ML estimates for possibly hypothetical materials (not simulated directly)

MgSn₂GeTe₄ [Amm2, no. 38] | ML-r²SCAN+rVV10 | enthalpy of formation: -0.4 eV/atom
V₁₂Zn₃As [Pmmm, no. 47] | ML-r2SCAN meta-GGA | enthalpy of formation: -0.1 eV/atom